Estimates, from a fitted model

# ML-estimated atomic volume Ω [Å³]; ML-estimated Debye temperature [K]; ML-estimated formation energy [eV/atom]; ML-estimated linear thermal expansion coefficient [10⁻⁶/K]; ML-estimated volume modulus [GPa]
B7 Cs2 Na5 O14: 12.89 349 -2.53 22 40.8
As2 F2 Hf1 S6: 22.5 197 -1.00 19 18.2
K1 Na1 Nb1 Nd1 O5: 15.15 384 -2.94 14 78
Au2 P1 Pb1 [Fm-3m]: 21.0 130 -0.10 17 76
Au3 Ce4 Ge20: 20.6 255 -0.38 14 87
Ba3Mg2In2Se2O5: 19.00 290 -2.36 13 70
H4C6SeCl2O2: 13.30 225 -0.22 28 11.9
Te2H4C6SI5O: 22.5 138 0.06 27 10.6
PdS1.98Se0.02O6: 14.12 245 -1.18 19 18.5
Bi8 Ca1 Ce3 Sr2: 32.6 154 -0.92 16 47.8
F5 H2 Mn1 Na2 O1: 11.46 352 -2.42 23 39.7
Al1 La1 Se3: 25.0 249 -1.69 14 61
As3H18C4Se6N2O22: 11.32 266 -0.88 26 22.6
AgC5O3N3Rb5Cl: 21.6 185 -0.91 26 20.4
F21 Ho2 La5 [P4_12_12]: 13.83 345 -4.42 14 92
C7H6F3Ru [P-1]: 10.92 239 -0.38 32 10.1